NaBr (100) on BaNiO3 (11-20), coincidence cell 2 by ML-r2SCAN+rVV10 with HSE06 band edges → valence offset (film less substrate) 0.6 eV
BaSc4Ti22Tc24 (No. 123) by ML-r²SCAN → shear modulus 55 GPa
melt-quenched amorphous (Nb2O5)0.5(Bi2O3)0.39(B2O3)0.11 by ML-r²SCAN (remark: a learned potential made the glass) → static dielectric constant 26
Ni2CuV3 (P-3m1), neutral Cu vacancy, Cu-rich by ML-r²SCAN → defect formation energy 1.5 eV
Pd3P deposited on Ga2AsP (001) by ML-r²SCAN → interface energy 0.7 J/m²
(20-1)-oriented Zr5Ti5Co2Re3 surface (No. 8) by ML-r²SCAN → work function 3.4 eV
PdGe on β-Ga2O3(001) by ML-r²SCAN → interface energy 1.5 J/m²
monolayer Bi2Te3 supported on Bi (01-12) by ML-r2SCAN+rVV10 with HSE06 band edges (remark: this method failed a lab check) → electron barrier -0.7 eV
RaS3 (No. 18), V_{S}^{0}, sulfur chemical potential at its upper limit by ML-r2SCAN+rVV10 → defect formation energy 0.5 eV
Nb4GaSiC2 (No. 187), V_{C}^{0}, carbon chemical potential at its upper limit by ML-r²SCAN → defect formation energy 1.9 eV
(100)-oriented NbCoFeRu3AlSn surface (No. 129) by ML-GGA-PBEsol → surface energy 2.3 J/m²
β-potassium borohydride, Be_{B} by ML-HSE (remark: further charges may be stable) → transition level above valence band (+1/0) 2.3 eV
PbC2O4 (P-1), (012) surface by ML-r²SCAN → surface energy 0.2 J/m²
Ta3Fe2CoC (No. 227) by ML-r²SCAN → estimated band gap 0.0 eV
Sr4Ca2H7Rh3F14 (No. 15) by ML-r²SCAN → hole mass 18 m_e
BaEu4Sn4S (No. 59) by ML-r2SCAN+rVV10 → bulk modulus 41 GPa